Surrogate-model predictions

1. β-Ga₂O₃ (space group C2/m), C–Re defect pair (C_O–Re_Ga): surrogate DFT-HSE06 binding energy for neutral pair from neutral constituents (energy released on pairing) 1.66 eV
2. θ-Al₂O₃, Mo hopping between interstitial positions, singly positive: ML-DFT-r2SCAN migration barrier 0.61 eV